According to ML-r²SCAN+rVV10, In(101) on Nb2C(0001) (anti-CdI2 structure) (remark: this method failed a lab check) has an ideal work of separation of 3.1 J/m^2. According to ML-r²SCAN+rVV10, the Ca(111)/X2 oxyorthosilicate-type Y2SiO5(−111) interface (remark: this method failed a lab check) has an ideal work of separation of 1.2 J/m^2. According to ML-r²SCAN+rVV10, AgMg(110) on TiN(001) (rock salt structure) (remark: this method failed a lab check) has an ideal work of separation of 1.3 J/m^2. According to ML-r²SCAN+rVV10, the Ni(111)/cuprite-type Cu2O(111) interface (remark: this method failed a lab check) has an ideal work of separation of 2.4 J/m^2. At the ML-r²SCAN+rVV10 level, the Ir(001)/ilmenite-type ZnTiO3(0001) interface (remark: this method failed a lab check) shows an ideal work of separation of 1.3 J/m^2. According to ML-r²SCAN+rVV10, the Mg(0001)/orthorhombic perovskite-type LaScO3(001) interface (remark: this method failed a lab check) has an ideal work of separation of 1.0 J/m^2. At the ML-r²SCAN+rVV10 level, the Al(111)/FeSi-type CoSi(001) interface (remark: this method failed a lab check) shows an ideal work of separation of 2.7 J/m^2. At the ML-r²SCAN+rVV10 level, the Cu(001)/fluorite-type ThO2(111) interface (remark: this method failed a lab check) shows an ideal work of separation of 1.0 J/m^2. At the ML-r²SCAN+rVV10 level, the TiAl(101)/Ta-terminated 211 MAX-type Ta2AlC(0001) interface (remark: this method failed a lab check) shows an ideal work of separation of 4.5 J/m^2. At the ML-r²SCAN+rVV10 level, Ca(001) on LaScO3(010) (orthorhombic perovskite structure) (remark: this method failed a lab check) shows an ideal work of separation of 2.0 J/m^2. According to ML-r²SCAN+rVV10, the NiAl(110)/scheelite-type SrMoO4(112) interface (remark: this method failed a lab check) has an ideal work of separation of 0.7 J/m^2. According to ML-r²SCAN+rVV10, the Hf(0001)/Si-terminated 312 MAX-type Ti3SiC2(0001) interface (remark: this method failed a lab check) has an ideal work of separation of 4.6 J/m^2. At the ML-r²SCAN+rVV10 level, the Ag(001)/rock salt-type VN(001) interface (remark: this method failed a lab check) shows an ideal work of separation of 1.3 J/m^2. According to ML-r²SCAN+rVV10, Sr(111) on KMgF3(110) (cubic perovskite structure) (remark: this method failed a lab check) has an ideal work of separation of 0.6 J/m^2. According to ML-r²SCAN+rVV10, the Au(001)/CrB-type YSi(010) interface (remark: this method failed a lab check) has an ideal work of separation of 2.7 J/m^2. At the ML-r²SCAN+rVV10 level, Fe(110) on Mg-ended KMgF3(001) (cubic perovskite structure) (remark: this method failed a lab check) shows an ideal work of separation of 0.6 J/m^2. At the ML-r²SCAN+rVV10 level, the Sr(111)/C49-type HfSi2(111) interface (remark: this method failed a lab check) shows an ideal work of separation of 1.7 J/m^2. At the ML-r²SCAN+rVV10 level, the Mo(110)/bismite-type Bi2O3(−101) interface (remark: this method failed a lab check) shows an ideal work of separation of 2.1 J/m^2. At the ML-r²SCAN+rVV10 level, the Pb(111)/CrB-type NbB(111) interface (remark: this method failed a lab check) shows an ideal work of separation of 1.9 J/m^2. At the ML-r²SCAN+rVV10 level, the Pb(001)/β-YF3-type YF3(010) interface (remark: this method failed a lab check) shows an ideal work of separation of 0.2 J/m^2. According to ML-r²SCAN+rVV10, the Sb(0001)/Ca-terminated orthorhombic perovskite-type CaZrO3(010) interface (remark: this method failed a lab check) has an ideal work of separation of 0.4 J/m^2. At the ML-r²SCAN+rVV10 level, the Ca(001)/BaO-terminated cubic perovskite-type BaZrO3(001) interface (remark: this method failed a lab check) shows an ideal work of separation of 0.8 J/m^2. According to ML-r²SCAN+rVV10, the Pb(111)/C-terminated tungsten carbide-type MoC(0001) interface (remark: this method failed a lab check) has an ideal work of separation of 2.3 J/m^2. At the ML-r²SCAN+rVV10 level, the CuPd(110)/Li-terminated γ-LiAlO2-type LiAlO2(101) interface (remark: this method failed a lab check) shows an ideal work of separation of 0.8 J/m^2.